Estimated by a model fitted to DFT

Formula, Functional, Remark, Result
cubic CoSi2(110)/orthorhombic RbO(011) interface, ML-r2SCAN+rVV10, this method failed a lab check: work of separation, work per unit area to separate the interface into two free surfaces 0.67 J m-2
cubic TbHg(100)/perovskite GdGaO3(100) interface, ML-r2SCAN+rVV10, this method failed a lab check: work of separation, work per unit area to separate the interface into two free surfaces 1.99 J m-2
cubic CdTe(111)A/hexagonal PbI2(0001) interface, ML-r2SCAN+rVV10, -, work per unit area to separate the interface into two free surfaces 0.23 J m-2
tetragonal NbP(101)/orthorhombic Na2PtO2(010) interface, ML-r2SCAN+rVV10, this method failed a lab check: work of separation, work per unit area to separate the interface into two free surfaces 1.32 J m-2
fluorite-type PrH2(111)/hexagonal WC(10-10) interface, ML-r2SCAN+rVV10, -, work per unit area to separate the interface into two free surfaces 2.97 J m-2
tetragonal W2B(101)/tetragonal WSi2(001) interface, ML-r2SCAN+rVV10, -, work per unit area to separate the interface into two free surfaces 4.71 J m-2
hexagonal PtSn(10-10)/tetragonal Cu2ZnGeSe4(101) interface, ML-r2SCAN+rVV10, this method failed a lab check: work of separation, work per unit area to separate the interface into two free surfaces 1.16 J m-2
rock-salt NdTe(100)/orthorhombic HfSi2(010) interface, ML-r2SCAN+rVV10, -, work per unit area to separate the interface into two free surfaces 1.88 J m-2
Ti(0001)/V2O5(001) (shcherbinaite type), ML-r2SCAN+rVV10, this method failed a lab check: a work of adhesion's change between two substrates, reversible work per unit area to separate the interface into two free surfaces 4.78 J m-2
hexagonal V2AlC(0001)/cubic LaPb3(111) interface, ML-r2SCAN+rVV10, -, work per unit area to separate the interface into two free surfaces 2.92 J m-2
fluorite-type PtIn2(111)/hexagonal NiAs(10-10) interface, ML-r2SCAN+rVV10, -, work per unit area to separate the interface into two free surfaces 1.36 J m-2
I4/mcm Ta5Si3(110) on I4/mmm In(110), ML-r2SCAN+rVV10, -, work per unit area to separate the interface into two free surfaces 2.69 J m-2
L12 ThRh3(111)/rock-salt NdS(100) interface, ML-r2SCAN+rVV10, -, work per unit area to separate the interface into two free surfaces 2.18 J m-2
bcc Nb(110)/monoclinic LuNbO4(110) interface, ML-r2SCAN+rVV10, this method failed a lab check: work of separation, work per unit area to separate the interface into two free surfaces 1.58 J m-2
stannite Cu2CdGeTe4(110)/rhombohedral Sb2Te3(0001) interface, ML-r2SCAN+rVV10, -, work per unit area to separate the interface into two free surfaces 0.3 J m-2
orthorhombic KCuO2(110)/rhombohedral RbErO2(10-14) interface, ML-r2SCAN+rVV10, -, work per unit area to separate the interface into two free surfaces 0.62 J m-2
cubic LuMg(110)/hexagonal Ti(0001) interface, ML-r2SCAN+rVV10, -, work per unit area to separate the interface into two free surfaces 3.15 J m-2
fcc Al(100)/stannite Cu2CdGeTe4(103) interface, ML-r2SCAN+rVV10, this method failed a lab check: work of separation, work per unit area to separate the interface into two free surfaces 1.01 J m-2
I4/m Nb5Se4(100) on P-43m Cu3TaTe4(110), ML-r2SCAN+rVV10, this method failed a lab check: work of separation, work per unit area to separate the interface into two free surfaces 0.45 J m-2
hexagonal Ta3AlC2(0001)/hexagonal GaN(10-10) interface, ML-r2SCAN+rVV10, this method failed a lab check: work of separation, work per unit area to separate the interface into two free surfaces 3.86 J m-2
CrB-type TaB(001)/hexagonal CuS(0001) interface, ML-r2SCAN+rVV10, -, work per unit area to separate the interface into two free surfaces 3.03 J m-2
CuAu(101) on Si3N4(0001) (β-silicon nitride structure), ML-r2SCAN+rVV10, this method failed its lab check, reversible work per unit area to separate the interface into two free surfaces 1.31 J m-2
I4/mmm OsAl2(001) on R-3m CsICl2(01-12), ML-r2SCAN+rVV10, -, work per unit area to separate the interface into two free surfaces 1.55 J m-2
cubic AuZn(111)/A15 Nb3Te(111) interface, ML-r2SCAN+rVV10, -, work per unit area to separate the interface into two free surfaces 3.69 J m-2